Estimates for ideal, clean interfaces

ML-predicted r²SCAN+rVV10 predicts that R-3m TlErS2(0001) on P42/mmc PtS(100) has a work of separation per unit area of 0.81 J/m2. ML-predicted r²SCAN+rVV10 gives the KNbO$_3$ (100)/BiFeO$_3$ (11-20) interface a work of separation per unit area of 0.81 J/m2. ML-predicted r²SCAN+rVV10 predicts that the Mg$_2$Ge (110)/DyNiSb (110) interface has a work of separation per unit area of 1.84 J/m2. ML-predicted r²SCAN+rVV10 predicts that the IrO$_2$ (100)/rock-salt NbN (100) interface has a work of separation per unit area of 3.78 J/m2.